Machine-learning estimates, not calculations

According to estimated r²SCAN+rVV10, the orthorhombic Ru5Si3(010)/tetragonal LaSF(101) interface (remark: this method failed a lab check: work of separation) has a work of interfacial separation of 1.56 J/m2.
At the estimated r²SCAN+rVV10 level, the cubic YB6(110)/rhombohedral CaSnO3(10-14) interface (remark: this method failed a lab check: work of separation) shows a work of interfacial separation of 2.64 J/m2.
According to estimated r²SCAN+rVV10, the cubic Cu3TaS4(100)/orthorhombic SrCaSi(001) interface has a work of interfacial separation of 1.5 J/m2.
According to estimated r²SCAN+rVV10, Pnnm CrB4(100) on Pnma PrScO3(001) (remark: this method failed a lab check: work of separation) has a work of interfacial separation of 2.31 J/m2.
According to estimated r²SCAN+rVV10, the cubic SrS(100)/tetragonal FeF2(001) interface has a work of interfacial separation of 0.97 J/m2.
According to estimated r²SCAN+rVV10, the tetragonal VNi3(001)/tetragonal Nb3B2(111) interface has a work of interfacial separation of 5.22 J/m2.
According to estimated r²SCAN+rVV10, P63/mmc Be(10-11) on P-3m1 PtTe2(0001) has a work of interfacial separation of 0.85 J/m2.
According to estimated r²SCAN+rVV10, the cubic Co3O4(100)/orthorhombic CoAsS(010) interface has a work of interfacial separation of 2.17 J/m2.